A fitted model's guesses for real and hypothetical materials (not simulated directly):

Co2HoSn2 [I4/mmm], (107) surface; ML-DFT (r2SCAN); work function: 4.18 eV
Nb2Si [Pnma], (010) surface; ML-DFT (r2SCAN); work function: 4.26 eV
Ba2PtSi [Cmcm], (010) surface; ML-DFT (r2SCAN); work function: 1.82 eV
SmMgSi [I4/mmm], (001) surface; ML-DFT (PBEsol); work function: 2.85 eV